Estimates, from a fitted model

ML-estimated specific electrical resistance [μΩ cm]
TbPIr is 160
Zr₃TiC₄ is 43
Sr₃Fe₅N is 170
Ca2IrIn8 is 23
SrPdAs₀.₉₆Ge₀.₀₄ is 56
V₂DySi₂ is 57
Ni₄BiDy is 75
Nb₄.₇₇Li₀.₀₈Te₃.₉₂ is 220